Neural-network predictions for materials that may not exist (not simulated directly):

SnS2(0001) [P-3m1] on a SrF2(111) [Fm-3m] substrate by ML-r2SCAN+rVV10 with HSE06 band edges => barrier height for holes going from SnS2 to SrF2 2.09 eV
HfZr2P (#86), (110) facet by ML-r²SCAN => work function 3.25 eV